Read every value below as a machine-learned estimate of what the stated method would give, not as a calculation or measurement. Some random noise has been added.

The surrogate HSE06 prediction for the pair dissociation energy (energy needed to split the neutral pair into isolated neutral defects) of the Fe_i defect immediately neighbouring the Nb_i defect in BN (F-43m) is about 1.9 eV.
Next is a film of Fe(110) on Pd-ended delafossite-type PdCoO2(0001) with 10.2 atoms of H per square nanometre at the interface (remark: not checked against measurements), where surrogate r2SCAN puts the work of separation (relaxed, with the impurity staying on whichever surface gives the lower energy) at 3.22 J/m².
Our surrogate r2SCAN+rVV10 estimate of the work of separation (relaxed separated slabs minus the joined interface, per unit area, with the impurity on its preferred side) for Ni(001) in contact with N-ended TaN(11-21) (ε-TaN structure) across an interface containing O at 0.71 monolayer coverage (remark: this method has passed no lab check, and failed one on pairs that react) is 1.16 J/m2.
The surrogate r2SCAN+rVV10 result for the relaxed work of adhesion of TaN(001) (rock salt structure) coated with Ru(0001), with Cr impurities at 2.1e14 cm⁻² at the boundary (remark: this method has passed no lab check, and failed one on pairs that react) is 4.37 J/m².
For reference, the surrogate HSE06 neutral complex binding energy for the nearest-neighbour configuration of vanadium occupying one Ge site and vanadium occupying one Ge site in Ge (Fd-3m) is 1.2 eV.
As for the 1NN complex of the La-on-Si substitution with F occupying one Si site in Si (remark: all defects neutral), the defect-defect binding energy with surrogate HSE06 comes out at 4.2 eV.
Our surrogate r2SCAN estimate of the best-site segregation energy (interface minus semiconductor interior) for an interface between Cr3Si and Si(001) containing the C_i defect (remark: an idealized interface) is -2.2 eV.
When H on the O sublattice and P substituting for O side by side in polar orthorhombic HfO2 is treated with surrogate HSE06, the binding energy (drop in energy from two distant neutral defects to one neutral pair) is about -0.2 eV.
The pair binding energy (neutral charge states, negative if unbound) for the W_i defect as a nearest neighbour of one Br atom in place of a host Si atom in SiGe, ordered as zinc blende (the real alloy is random), according to surrogate HSE06, is 1.7 eV.
For a system consisting of the In(101)/tungsten carbide-type TaN(10-10) boundary decorated with F at 0.83 monolayer coverage (remark: this method has passed no lab check, and failed one on pairs that react), the surrogate r2SCAN+rVV10 work of adhesion (energy per area to part the interface into relaxed surfaces, leaving the impurity where the energy is lower) is 1.1 J/m2.
